Estimates only: a machine-learned model predicted what each named method would give, and no value below is a calculation or measurement. Some random noise has been added.

For an extra Au atom between lattice sites adjacent to one Au atom in an interstitial position in La2O3 (P-3m1), the neutral binding energy (referenced to the two isolated neutral defects, positive if pairing is favoured) expected from ML-estimated HSE06 is 2.67 eV.
At the ML-estimated HSE06 level, the pair binding energy (energy of the isolated neutral defects minus that of the neutral pair) for a complex of B occupying one Hf site and As substituting for O at nearest-neighbour separation in HfO2 (P21/c) is 2.90 eV.
Modelling a pair of adjacent defects in silicon comprising the Mo-on-Si substitution and one Li atom in an interstitial position (remark: all defects neutral) with ML-estimated HSE06, one finds that the binding energy is 1.62 eV.
Result for the Ir(111)/ruthenium diboride-type RuB2(110) interface with 3.0 atoms/nm² of F (remark: this method has passed no lab check, and failed one on pairs that react), ML-estimated r2SCAN+rVV10 level, relaxed work of adhesion: 2.0 J/m².
Based on ML-estimated r2SCAN+rVV10, the relaxed interfacial work of separation for K(110)/Sc-ended aluminium diboride-type ScB2(0001) with 2.7 H atoms per square nanometre between film and substrate (remark: this method has passed no lab check, and failed one on pairs that react) is estimated at 0.8 J/m2.
The segregation energy (final minus initial energy as the dopant leaves the semiconductor interior for the best interface site) obtained with ML-estimated r2SCAN for the C-on-Si substitution at the interface of Si(001) with an overlayer of Mg (remark: an idealized interface) is -0.6 eV.
Turning to a single Zn3GaV defect in Si, the ML-estimated HSE06 total binding energy (fully separated minus clustered, neutral charge states throughout) amounts to 6.25 eV.
Going by ML-estimated r2SCAN, the interfacial work of separation (both surfaces relaxed, impurity retained by the one that binds it more strongly) for Sb(0001) on X1 oxyorthosilicate-type La2SiO5(100) with 9.5e14 atoms/cm² of B where the two meet (remark: not checked against measurements) should be about 0.58 J/m2.
The ML-estimated r2SCAN+rVV10 result for the relaxed adhesion energy (work per area to split the interface, minimized over which surface keeps the impurity) of a film of Fe(110) on Sn-ended Zr2SnC(0001) (211 MAX structure) with N at 13.8 atoms per nm² at the interface (remark: this method has passed no lab check, and failed one on pairs that react) is 0.6 J/m².
